Output of a DFT surrogate for materials that may not exist.

[ML-r2SCAN meta-GGA] Mn17Y2C2 [P1]: bulk modulus K = 74 GPa
[ML-r2SCAN meta-GGA] NaLiTa2Re8 [Pm]: bulk modulus K = 213 GPa